Estimated by a model fitted to DFT

* zinc blende ZnSe, Ti$_\text{i}$ diffusion, q = +1: ML-predicted r²SCAN migration barrier 1.32 eV
* monoclinic zirconium dioxide, vacancy-assisted diffusion of substitutional iodine on oxygen sites, q = +3: estimated HSE migration barrier 2.49 eV
* zinc blende boron arsenide, Hf$_\text{i}$ diffusion, q = +1: ML-predicted r²SCAN migration barrier 2.78 eV
* GaP (F-43m), La migration by the vacancy mechanism, zinc-blende, on Ga's site, paired with a vacancy of Ga, charge -3: ML-predicted r²SCAN migration barrier 2.5 eV
* SiC (P63mc), H migration by the vacancy mechanism, 4H, on Si's site, paired with a vacancy of Si, charge +1: ML-estimated HSE migration barrier 4.64 eV
* zinc blende cadmium telluride, Be$_\text{i}$ diffusion, q = +2: ML-HSE migration barrier 0.71 eV
* wurtzite zinc(II) oxide, Cu$_\text{i}$ diffusion, q = +2: ML-predicted HSE migration barrier 0.58 eV
* monoclinic hafnia, W$_\text{i}$ diffusion, q = +1: estimated r²SCAN migration barrier 2.97 eV